Task: estimate the ML-BEEF-vdW result for Be5Zn7P8 (space group P-4m2).
Answer: ΔEf -0.25 eV atom⁻¹

Q: What does ML-r2SCAN+U give for WScMn2O6 (space group P1)?
A: The ΔEf is -2.55 eV atom⁻¹.